Machine-learning estimates for known or invented materials

With ML-r2SCAN meta-GGA, we obtain for HfPtIn5 (space group P4/mmm) a C$_{13}$ of 76 GPa.

Calculations on Cu10Bi4O3 (space group P63/mmc) with ML-r²SCAN+rVV10 yield a C$_{13}$ of 72 GPa.

With ML-r²SCAN+rVV10, we obtain for orthorhombic SbAgSe$_{2}$ (space group Pnma) a C$_{13}$ of 26 GPa.

With ML-r2SCAN meta-GGA, we obtain for monoclinic Ti$_{2}$SrO$_{5}$ (space group C2) a C$_{13}$ of 93 GPa.

With ML-r2SCAN meta-GGA, we obtain for rhombohedral Pd$_{2}$V$_{3}$Zr$_{3}$ (space group R32) a C$_{13}$ of 94 GPa.

With ML-r2SCAN meta-GGA, we obtain for NbGaP9Ru (space group Pm) a C$_{13}$ of 64 GPa.

With ML-r2SCAN meta-GGA, we obtain for tetragonal Pr$_{4}$K$_{5}$Ge$_{4}$O$_{16}$F (space group I$\bar{4}$) a C$_{13}$ of 58 GPa.

Calculations on tetragonal Ir$_{3}$Mo$_{2}$Zr (space group P4/mmm) with ML-r2SCAN meta-GGA yield a C$_{13}$ of 196 GPa.

With ML-r2SCAN meta-GGA, we obtain for hexagonal Pt$_{3}$CoIr$_{2}$Zr$_{3}$ (space group P$\bar{6}$2m) a C$_{13}$ of 163 GPa.

Calculations on tetragonal AlZn$_{4}$Au$_{3}$Y$_{2}$ (space group P$\bar{4}$m2) with ML-r2SCAN meta-GGA yield a C$_{13}$ of 97 GPa.

Calculations on hexagonal AuRuSm (space group P$\bar{6}$2m) with ML-r2SCAN meta-GGA yield a C$_{13}$ of 105 GPa.

Calculations on Sc14Te4Ir3Ru (space group Imm2) with ML-r2SCAN meta-GGA yield a C$_{13}$ of 60 GPa.

Calculations on rhombohedral SrNiC$_{2}$O$_{6}$ (space group R$\bar{3}$) with ML-r²SCAN+U yield a C$_{13}$ of 68 GPa.

Calculations on monoclinic In$_{2}$Sc$_{2}$GeSb$_{6}$Te$_{16}$ (space group P2$_{1}$/m) with ML-r²SCAN+rVV10 yield a C$_{13}$ of 16 GPa.

With ML-r²SCAN+rVV10, we obtain for monoclinic InAuSe (space group Cm) a C$_{13}$ of 34 GPa.

Calculations on tetragonal InPdTa$_{3}$ (space group I4mm) with ML-r2SCAN meta-GGA yield a C$_{13}$ of 145 GPa.

Calculations on tetragonal Hf$_{2}$Co$_{2}$Ir$_{2}$GeAl (space group P$\bar{4}$m2) with ML-r2SCAN meta-GGA yield a C$_{13}$ of 171 GPa.

With ML-r2SCAN meta-GGA, we obtain for monoclinic Hg$_{3}$Ga$_{3}$Tm$_{3}$Se$_{6}$O$_{28}$ (space group P2$_{1}$/m) a C$_{13}$ of 52 GPa.

Calculations on tetragonal GaRh$_{5}$Mg$_{2}$B$_{2}$ (space group P4/mbm) with ML-r2SCAN meta-GGA yield a C$_{13}$ of 122 GPa.

With ML-r²SCAN+U, we obtain for triclinic Ca$_{7}$Ra$_{2}$F$_{18}$ (space group P$\bar{1}$) a C$_{13}$ of 48 GPa.

With ML-r2SCAN meta-GGA, we obtain for tetragonal Ni$_{3}$Hf$_{2}$Bi (space group P4/mmm) a C$_{13}$ of 77 GPa.

With ML-r2SCAN meta-GGA, we obtain for trigonal Ti$_{3}$C$_{2}$ (space group P$\bar{3}$m1) a C$_{13}$ of 62 GPa.

With ML-r2SCAN meta-GGA, we obtain for monoclinic Na$_{2}$P$_{4}$Se$_{11}$ (space group C2/m) a C$_{13}$ of 10 GPa.

Calculations on monoclinic Ni$_{2}$Ac$_{4}$O (space group P2$_{1}$/m) with ML-r2SCAN meta-GGA yield a C$_{13}$ of 26 GPa.